ML estimates for real and hypothetical materials.

Compound	Method	Remark	Result
amorphous Sb67Y33 oxide	ML-HSE06	a learned potential made the glass	predicted gap with tail states 3.89 eV
glassy As17Se28Te55	ML-HSE06	a learned potential made the glass	predicted gap without tail states 1.40 eV
glassy TeScOxNy (Te:Sc = 89:11, O:N = 77:23)	ML-HSE06	a learned potential made the glass	predicted gap with tail states 2.82 eV
glassy Si0.72Ta0.23Al0.05O2.09	ML-HSE06	a learned potential made the glass	predicted gap with tail states 5.18 eV
amorphous As69Mg25Ti6 oxynitride with 6% N	ML-r²SCAN	a learned potential made the glass	predicted gap with tail states 2.94 eV
amorphous Ge18Te41S41	ML-HSE06	a learned potential made the glass	predicted gap without tail states 1.82 eV
a-SiO2-Y2O3-TiO2 (molar ratio 91.8:3.1:5.2)	ML-r²SCAN	a learned potential made the glass	predicted gap with tail states 3.98 eV
glassy GeSrOxNy (Ge:Sr = 96:4, O:N = 67:33)	ML-HSE06	a learned potential made the glass	predicted gap with tail states 3.39 eV
amorphous As55Al45 oxynitride with 19% N	ML-r²SCAN	a learned potential made the glass	predicted gap with tail states 2.88 eV
glassy Al0.4La0.37Si0.23O1.615	ML-r²SCAN	a learned potential made the glass	predicted gap with tail states 4.32 eV
glassy Ge19S29Te52	ML-r²SCAN+D3	a learned potential made the glass	predicted gap without tail states 1.22 eV
glassy S30Sb37Si14Te19	ML-r²SCAN+D3	a learned potential made the glass	predicted gap without tail states 1.41 eV
amorphous Se55Sc45 oxide	ML-HSE06	a learned potential made the glass	predicted gap with tail states 4.61 eV
glassy Ga10Ge10Sb6Se74	ML-HSE06	a learned potential made the glass	predicted gap without tail states 1.99 eV
amorphous Ga oxynitride with 36% N	ML-HSE06	a learned potential made the glass	predicted gap with tail states 3.07 eV
glassy Ge17Se48Te35	ML-HSE06	a learned potential made the glass	predicted gap without tail states 1.76 eV
glassy Y0.41Al0.36Si0.23O1.615	ML-r²SCAN	a learned potential made the glass	predicted gap with tail states 4.45 eV
glassy In0.79Ge0.21O1.605	ML-HSE06	a learned potential made the glass	predicted gap with tail states 3.43 eV
amorphous As39Ge15Sb9Se37	ML-r²SCAN+D3	a learned potential made the glass	predicted gap without tail states 1.41 eV
amorphous As39Si5Se56	ML-HSE06	a learned potential made the glass	predicted gap without tail states 2.27 eV
amorphous Ge28Si72	ML-r²SCAN+D3	a learned potential made the glass	predicted gap without tail states 1.70 eV
amorphous Sb23Ge19Ga11S47	ML-r²SCAN+D3	a learned potential made the glass	predicted gap without tail states 1.49 eV
amorphous Mg47Si35Al16Y2 oxide	ML-HSE06	a learned potential made the glass	predicted gap with tail states 5.28 eV
amorphous Ga oxynitride with 37% N	ML-r²SCAN	a learned potential made the glass	predicted gap with tail states 2.30 eV